Estimates, from a fitted model

# ML-estimated fundamental gap [eV]; ML-estimated thermal conductivity [W/(m K)]; ML-estimated Debye temperature [K]
Cs0.9Na2.1CrF6 (space group P21/c) is 4.26 1.28 330
Ta₈PbH₂₀Br₈N₂ is 1.84 1.47 180
Sb₅BrO₇ is 2.87 1.38 230
Er₄Te₃O₄ is 1.22 9.8 230
KGd₂CuS₄ is 2.04 1.51 270
orthorhombic Sr₃FeS₄Cl (space group Pnma, #62) is 1.59 1.33 270
Sc₃CuTe₅ is 0.55 1.52 220
YCd₄B₃S₁₀ is 2.77 1.06 250
Cu₁.₈₁Ag₀.₁₉ZnSnS₄ is 1.49 2.89 300
SrDy₂NiO₅ is 2.53 2.48 380
Ta₆VAs₃O₂₅ is 3.59 2.87 400
P₀.₉₁Fe₀.₀₉O₂ is 3.75 3.74 420
Sr₂GaSe₄ is 2.09 0.93 210
Rb9CdSiSb3As2 is 0.91 0.450 140
Ca2Hf0.9Si0.1Se4 is 1.82 1.20 220
PrTeCl is 1.70 1.33 230